Approximate values from a learned model for possibly hypothetical materials

Task: estimate the ML-r2SCAN+rVV10 result for Fe(110) deposited on Si-terminated Ti₃SiC₂(0001) (312 MAX type) (remark: this method failed a lab check).
Answer: W_sep 4.39 J/m²

Task: estimate the ML-r2SCAN+rVV10 result for Rh(111) on LaOBr(001) (matlockite structure) (remark: this method failed a lab check).
Answer: W_sep 0.60 J/m²

Q: What does ML-r2SCAN+rVV10 give for Sc(0001) deposited on BiOCl(001) (matlockite type) (remark: this method failed a lab check)?
A: The W_sep is 1.85 J/m².

Task: estimate the ML-r2SCAN+rVV10 result for Ni(001) on Mo-ended Mo3Si(001) (A15 structure) (remark: this method failed a lab check).
Answer: W_sep 4.45 J/m²

Q: What does ML-r2SCAN+rVV10 give for CuZn(110) on ZrO2(111) (baddeleyite structure) (remark: this method failed a lab check)?
A: The W_sep is 0.81 J/m².

Q: What does ML-r2SCAN+rVV10 give for Al₃Sc(111) deposited on In₂O₃(110) (bixbyite structure) (remark: this method failed a lab check)?
A: The W_sep is 1.97 J/m².

Q: What does ML-r2SCAN+rVV10 give for Rh(001) deposited on B-terminated Mo₂B(001) (CuAl2 type) (remark: this method failed a lab check)?
A: The W_sep is 5.35 J/m².

Q: What does ML-r2SCAN+rVV10 give for Pb(111) deposited on SrMoO₃(110) (cubic perovskite type) (remark: this method failed a lab check)?
A: The W_sep is 0.76 J/m².

Q: What does ML-r2SCAN+rVV10 give for Ir(111) deposited on Li₂SiO₃(100) (lithium metasilicate type) (remark: this method failed a lab check)?
A: The W_sep is 0.57 J/m².

Q: What does ML-r2SCAN+rVV10 give for Ni(001) on NbB(111) (CrB structure) (remark: this method failed a lab check)?
A: The W_sep is 4.80 J/m².

Task: estimate the ML-r2SCAN+rVV10 result for Zn(0001) deposited on Mo-terminated SrMoO₃(001) (cubic perovskite type) (remark: this method failed a lab check).
Answer: W_sep 1.16 J/m²

Task: estimate the ML-r2SCAN+rVV10 result for Rh(001) on BaWO4(001) (scheelite structure) (remark: this method failed a lab check).
Answer: W_sep 0.98 J/m²